Yes — the room-temperature ML-estimated elastic constant C44 of selenium(VI) fluoride is 2.8 GPa.